Surrogate-model predictions for known or invented materials

Task: estimate the ML-r2SCAN+rVV10 with HSE06 band edges result for cubic CsF(100)/trigonal BaMg2P2(10-11).
Answer: valence band discontinuity ΔE_v (positive if higher in CsF) -5.07 eV

Task: estimate the ML-r²SCAN result for hexagonal Cs6HgO4 (P6_3mc, hexagonal).
Answer: ion-clamped dielectric constant (r²SCAN) 3.88

Q: What does ML-r2SCAN+rVV10 give for orthorhombic CsBa3GaTe4Cl2 (Pnma, orthorhombic)?
A: The hole effective mass m_h* is 0.99 m_0.

Q: What does ML-r²SCAN give for rhombohedral PdPtBi4 (R3, rhombohedral)?
A: The shear modulus is 25.2 GPa.

Task: estimate the ML-r2SCAN with HSE06 band edges result for an Y5Si3/H-terminated diamond(100) stack (remark: this method failed a lab check).
Answer: Schottky barrier height for electrons 3.62 eV

Task: estimate the ML-r²SCAN result for orthorhombic YAuSnS3 (Pnma, orthorhombic) (at 300 K).
Answer: isotopically pure lattice thermal conductivity 1.05 W/mK

Q: What does ML-r²SCAN give for a (10-3)-oriented monoclinic Au2CuAl surface (P2_1/m, monoclinic)?
A: The E_vac − E_F is 4.80 eV.

Task: estimate the ML-r²SCAN result for hexagonal SrLaSc3RuSn2 (P6/mmm, hexagonal).
Answer: formation energy per atom -0.66 eV per atom

Task: estimate the ML-r2SCAN+U+rVV10 result for RbLiVFe2Sn2I14 (C2221).
Answer: estimated energy gap 0.89 eV

Task: estimate the ML-r²SCAN result for tetragonal TlAgMoS4 (I-4, tetragonal) (at 300 K).
Answer: isotopically pure lattice thermal conductivity 0.44 W/mK

Q: What does ML-DD-RSH-CAM give for a Ba-on-Zn antisite (Ba_Zn) in monoclinic BaZn2(PO4)2 (P2_1/c, monoclinic) (remark: further charges may be stable)?
A: The (+/0) defect level above the top of the valence band is 2.35 eV.

Q: What does ML-r2SCAN+rVV10 with HSE06 band edges give for a monoclinic NbSb2(001) contact to cubic Ge(111) (remark: this method failed a lab check)?
A: The Schottky barrier height for electrons is 0.66 eV.